Task: estimate the ML-HSE06 result for the (10-10) face of hexagonal NiCa3Sb2O9 (No. 194) (from the bulk band edges).
Answer: ionization energy 6.26 eV

Q: What does ML-r2SCAN give for the (1 0 0) face of monoclinic Mg4AlNbO8 (magnesium aluminum niobium oxide) (No. 14) (from the bulk band edges)?
A: The ionization energy is 6.05 eV.

Q: What does ML-r2SCAN give for the (1 0 0) face of orthorhombic SrPoS3 (No. 57) (from the bulk band edges)?
A: The ionization energy is 5.48 eV.

Task: estimate the ML-HSE06 result for the (100) surface of AlO(OH) (Pnma) (from the bulk band edges).
Answer: ionization energy 7.92 eV

Task: estimate the ML-HSE06 result for the (11-1) surface of MgBeHg2Se4 (C2) (from the bulk band edges).
Answer: ionization energy 6.25 eV

Q: What does ML-r2SCAN give for the (0 1 1) face of triclinic CuCdAlS3 (copper cadmium aluminum sulfide) (No. 1) (from the bulk band edges)?
A: The ionization energy is 5.43 eV.

Task: estimate the ML-HSE06 result for the (1 0 0) face of orthorhombic AlNbMoO7 (aluminum niobium molybdenum oxide) (No. 62) (from the bulk band edges).
Answer: ionization energy 9.72 eV

Q: What does ML-HSE06 give for the (1 1 1) face of orthorhombic Mn3TeO8 (No. 36) (from the bulk band edges)?
A: The ionization energy is 7.59 eV.

Q: What does ML-HSE06 give for the (001) surface of SrSb2F12 (P-1) (from the bulk band edges)?
A: The ionization energy is 12.06 eV.

Q: What does ML-r2SCAN give for the (10-12) surface of Ca5As3F (P63/mcm) (from the bulk band edges)?
A: The ionization energy is 2.80 eV.

Q: What does ML-r²SCAN+U give for the (1 1 0) face of tetragonal HfBr2O4 (No. 88) (from the bulk band edges)?
A: The ionization energy is 7.05 eV.

Task: estimate the ML-HSE06 result for the (01-15) face of rhombohedral LiFeSe2 (lithium iron selenide) (No. 166) (from the bulk band edges).
Answer: ionization energy 5.64 eV

Task: estimate the ML-HSE06 result for the (1 1 2) face of tetragonal HgZnTe2 (mercury zinc telluride) (No. 115) (from the bulk band edges).
Answer: ionization energy 5.37 eV

Q: What does ML-HSE06 give for the (1 1 0) face of orthorhombic AgHfInO4 (silver hafnium indium oxide) (No. 74) (from the bulk band edges)?
A: The ionization energy is 6.33 eV.

Q: What does ML-r²SCAN+rVV10 give for the (0 0 1) face of monoclinic ZrS3 (zirconium sulfide) (No. 11) (from the bulk band edges)?
A: The ionization energy is 6.32 eV.

Q: What does ML-HSE06 give for the (20-1) surface of TeS2 (C2/m) (from the bulk band edges)?
A: The ionization energy is 5.59 eV.